ML estimates for possibly hypothetical materials.

Q: What does ML-r²SCAN+rVV10 give for orthorhombic InBi2 (space group #64)?
A: The optical reflectivity R at 550 nm is 75.2 %.

Q: What does ML-r2SCAN meta-GGA give for orthorhombic Ti2Co11PdPt6 (space group #65)?
A: The optical reflectivity R at 450 nm is 61.3 %.

Q: What does ML-r²SCAN+rVV10 give for orthorhombic PrO2Si (space group #63)?
A: The Debye temperature is 421 K.

Task: estimate the ML-r2SCAN meta-GGA result for orthorhombic V4GeC2 (space group #63).
Answer: density of states at the Fermi level with spin-orbit coupling 0.552 per eV per atom